Values estimated by a neural network for known or invented materials

| Formula | Symmetry | Case | Theory | Remark | Result |
|---|---|---|---|---|---|
| Ru(0001) on Hf-ended HfB2(0001) (aluminium diboride structure) | - | - | ML-r2SCAN+rVV10 | this method failed a lab check | interfacial work of separation 5.71 J/m2 |
| YOF | P4/nmm | Y-site Zr (ZrY) | ML-r2SCAN with HSE06 band edges | further charges may be stable | (-/0) CTL above the VBM 5.76 eV |
| junction between Zn0.125Cd0.875S0.1875Se0.8125 and In0.6875Al0.3125As, strained to GaSb (110) | - | - | ML-HSE06 + spin-orbit coupling | this method failed a lab check | CBO (second layer relative to the first layer) 0.01 eV |
| amorphous HfO2/Nb3Pt interface | - | - | ML-r2SCAN | a learned potential made the glass | work per unit area to separate the interface without relaxation 3.01 J/m2 |
| BaGa2Te2S2 | Cccm | - | ML-r2SCAN+rVV10 | - | shear modulus of elasticity 16.2 GPa |
| YBiHgO4 | C2/m | - | ML-r2SCAN | - | electronic contribution to the dielectric constant from r2SCAN 5.00 |
| IrTe2/O-terminated diamond(111) Schottky contact | - | - | ML-r2SCAN with HSE06 band edges | this method failed a lab check | electron injection barrier 3.79 eV |
| Rb4Pa3UO12 | P21/m | - | ML-r2SCAN | - | electron effective mass m* 16.6 m_0 |